Neural-network predictions.

Task: estimate the ML-HSE06 + spin-orbit coupling result for In0.375Al0.625P0.9375Sb0.0625/GaAs0.5Sb0.5 on GaAs0.8125Sb0.1875(001) (remark: this method failed a lab check).
Answer: conduction band offset ΔE_c (positive if lower in In0.375Al0.625P0.9375Sb0.0625) 0.07 eV

Q: What does ML-r²SCAN+rVV10 give for Si0.68Te0.18Zr0.08B0.06O0.884N0.724 glass (remark: a learned potential made the glass)?
A: The energy of formation is -1.84 eV atom⁻¹.